Estimates, from a fitted model

For each compound: ML-estimated band gap [electron-volts]; ML-estimated thermal conductivity κ [W/(m K)]; ML-estimated formation enthalpy [eV/atom]; ML-estimated shear modulus [gigapascals]
Na0.9K0.1GaS2 | 3.49, 2.2, -1.2, 15.5
CsAl0.79W1.21O6 | 4.09, 2.0, -2.5, 30.6
Rb2Ba3S4O16 | 7.54, 1.3, -2.4, 18.9
Nd4S3N1.95B0.05 | 1.87, 2.1, -2.1, 37.4
CaPrFeO4 | 2.27, 4.0, -2.9, 67
Ba0.999ClITi0.001 | 5.91, 0.9, -2.6, 13.1
Sm2MoO6 | 3.25, 2.4, -3.1, 51
Sc2Bi4Cd4S13 | 1.42, 0.69, -0.8, 24.0
In0.6Ga1.4Se3 | 2.23, 1.1, -0.76, 19.5
KBiPbSe3 | 0.72, 0.51, -0.65, 17.2
Lu2CdCu2GeO7 | 2.67, 1.9, -2.3, 47.9
NaIn0.8Fe0.2O2 | 2.72, 3.5, -1.9, 54
ZrBi2Se6 | 0.65, 1.3, -0.69, 17.8
BiOBr0.48I0.52 | 1.84, 0.9, -1.1, 21.6
Y0.04Sb0.96Se2 | 1.18, 1.0, -0.25, 13.9
AgOSeY | 2.22, 1.7, -2.1, 36.9